Properties predicted by machine learning for materials that may not exist.

CdGaSbS (R3m); ML-DFT-r2SCAN; electronic permittivity by r2SCAN 9.3
TlBaPS4 (P21/m); ML-r2SCAN+rVV10; hole mass 1.13 m_e
a-Hf0.63Y0.25Al0.12OxNy (N/(N+O) = 0.41); ML-DFT-r2SCAN (remark: a learned potential made the glass); static dielectric constant 21.2
CaSeCl (C2/m); ML-r2SCAN+rVV10; hole mass 1.68 m_e